Estimates, from a fitted model

# ML-estimated elastic stiffness constant C11 [GPa]; ML-estimated thermal expansion coefficient [10⁻⁶/K]
Zn$_3$O | 139 17.0
MnH1.8F0.2 | 101 18.4
Si$_5$O$_6$ | 138 8.4
Ba$_2$O | 34.2 26.2
P2IrW | 351 7.5
TeO | 57 18.3
Ti$_{0.75}$Ni$_{1.25}$ | 231 11.6
NiTeO$_2$ | 184 11.5